a Ta (110)/cubic perovskite-type KMgF3 (110) stack was studied in ML-r2SCAN+rVV10 with HSE06 band edges, where its electron barrier equals 2.87 eV.
Within ML-r2SCAN+rVV10 with HSE06 band edges, Ni(001) on SnO2(100) (rutile structure) is found to have an electron barrier of -0.19 eV.
Within ML-r2SCAN+rVV10 with HSE06 band edges, V(110) on LiYF4(112) (scheelite structure) is found to have an electron barrier of 3.50 eV.
Within ML-r2SCAN+rVV10 with HSE06 band edges, Zn(0001) on BaO(110) (rock salt structure) is found to have an electron barrier of 0.63 eV.
Within ML-r2SCAN+rVV10 with HSE06 band edges, V(110) on ZnTiO3(10−14) (ilmenite structure) is found to have an electron barrier of 0.96 eV.
Within ML-r2SCAN+rVV10 with HSE06 band edges, a Sn (100)/fluorite-type CaF2 (110) stack is found to have an electron barrier of 4.35 eV.
Within ML-r2SCAN+rVV10 with HSE06 band edges, a Sn (100)/calcite-type MgCO3 (10−14) stack is found to have an electron barrier of 2.70 eV.
K(110) on LaScO3(001) (orthorhombic perovskite structure) was studied in ML-r2SCAN+rVV10 with HSE06 band edges, where its electron barrier equals 1.51 eV.
Within ML-r2SCAN+rVV10 with HSE06 band edges, Ru(0001) on BeAl2O4(100) (olivine structure) is found to have an electron barrier of 5.27 eV.
Within ML-r2SCAN+rVV10 with HSE06 band edges, a Co (0001)/Ca-terminated orthorhombic perovskite-type CaZrO3 (010) stack is found to have an electron barrier of 1.93 eV.
Within ML-r2SCAN+rVV10 with HSE06 band edges, an Al (001)/X1 oxyorthosilicate-type La2SiO5 (−101) stack is found to have an electron barrier of 2.15 eV.
an Ir (111)/wurtzite-type BeO (11−20) stack was studied in ML-r2SCAN+rVV10 with HSE06 band edges, where its electron barrier equals 5.76 eV.
Rh(111) on Zr-ended CaZrO3(010) (orthorhombic perovskite structure) was studied in ML-r2SCAN+rVV10 with HSE06 band edges, where its electron barrier equals 2.71 eV.
Within ML-r2SCAN+rVV10 with HSE06 band edges, a Pt (001)/orthorhombic perovskite-type CaTiO3 (001) stack is found to have an electron barrier of 0.82 eV.
Within ML-r2SCAN+rVV10 with HSE06 band edges, a CuAu (101)/rock salt-type KBr (110) stack is found to have an electron barrier of 2.51 eV.
an Os (0001)/rhombohedral trifluoride-type AlF3 (11−20) stack was studied in ML-r2SCAN+rVV10 with HSE06 band edges, where its electron barrier equals 2.42 eV.